compound & space group & theory & result \\
\hline
GaLiCs$_2$Sb$_2$ & No. 72 & ML-r²SCAN+rVV10 & effective hole mass 0.7 m_0 \\
AgKCsBr$_3$ & No. 11 & ML-r²SCAN+rVV10 & effective hole mass 4 m_0 \\
C$_5$H$_4$N$_2$O$_5$Sr & No. 14 & ML-r²SCAN+rVV10 & effective hole mass 9 m_0 \\
Nd$_2$Si$_2$O$_7$ & No. 14 & ML-r²SCAN, without spin-orbit coupling, averaged at 300 K & average effective mass of holes 4 m_0 \\
H17C25N5O6F2 & P21 & ML-r²SCAN+rVV10 & effective hole mass 12 m_0 \\
Bi$_{10}$Zr$_2$Hf$_3$Se$_5$O$_{20}$ & No. 14 & ML-r²SCAN+rVV10, averaged at 300 K & average effective mass of holes 0.8 m_0 \\
Ag$_8$SrS$_5$ & No. 11 & ML-r2SCAN & effective hole mass 0.8 m_0 \\
GaK$_3$P$_2$S$_8$ & No. 19 & ML-r²SCAN+rVV10 & effective hole mass 2.7 m_0 \\
B28H32N2Cr2 & P-1 & ML-r²SCAN+rVV10 & effective hole mass 18 m_0 \\
Sn$_2$Pd$_3$Ge$_3$P$_6$ & No. 217 & ML-r2SCAN & effective hole mass 0.4 m_0 \\
In$_2$KGeCl$_6$F$_2$ & No. 10 & ML-r2SCAN & effective hole mass 6 m_0 \\
NiSHBr & No. 31 & ML-r²SCAN+rVV10 & effective hole mass 0.9 m_0 \\
ScRhO3 & C2/m & ML-r²SCAN, averaged at 300 K, over all directions & average effective mass of holes 3.1 m_0 \\
InAsO$_4$ & No. 88 & ML-r2SCAN & effective hole mass 4 m_0 \\
LaCo2F7 & P21/c & ML-r²SCAN+U & effective hole mass 32 m_0 \\
ZnAl$_3$NbGeO$_{10}$ & No. 2 & ML-r²SCAN+rVV10, averaged at 300 K & average effective mass of holes 3 m_0 \\
FeSb$_4$AsP$_6$Se$_{19}$ & No. 14 & ML-r²SCAN+rVV10 & effective hole mass 2.7 m_0 \\
Mo$_3$CoK$_2$C$_2$O$_{15}$ & No. 15 & ML-r²SCAN+U & effective hole mass 16 m_0 \\
Rb$_3$CsGe$_4$Te$_{12}$ & No. 9 & ML-r²SCAN+rVV10 & effective hole mass 1.9 m_0 \\
TbK$_3$Si$_2$O$_7$ & No. 193 & ML-r2SCAN & effective hole mass 2.3 m_0 \\
SnH6C2SeO3 & C2/m & ML-r²SCAN+rVV10 & effective hole mass 2.4 m_0 \\
Ti$_{22}$ZrO$_{38}$ & No. 144 & ML-r²SCAN+U & effective hole mass 21 m_0 \\
TiGeAs$_4$O$_{14}$ & No. 12 & ML-r²SCAN+rVV10 & effective hole mass 3 m_0 \\
AlMgKP$_2$ & No. 12 & ML-r²SCAN+rVV10 & effective hole mass 1.2 m_0 \\
ScK$_3$Br$_6$ & No. 14 & ML-r²SCAN+rVV10 & effective hole mass 9 m_0 \\
In$_2$FeCuO$_5$ & No. 59 & ML-r²SCAN+U & effective hole mass 6 m_0 \\
InVO$_8$Se$_2$ & No. 6 & ML-r2SCAN & effective hole mass 3.0 m_0 \\
W$_2$NiO$_7$ & No. 13 & ML-r²SCAN+U & effective hole mass 4 m_0 \\
In$_2$Sn$_2$S$_5$ & No. 61 & ML-r2SCAN & effective hole mass 1.0 m_0 \\
RhZnCa$_2$O$_6$ & No. 12 & ML-r2SCAN & effective hole mass 2.5 m_0 \\
Y2MnTe4 & Fd-3m & ML-r²SCAN+rVV10 & effective hole mass 0.6 m_0 \\
Te$_2$SeO$_7$ & No. 31 & ML-r2SCAN & effective hole mass 2.5 m_0 \\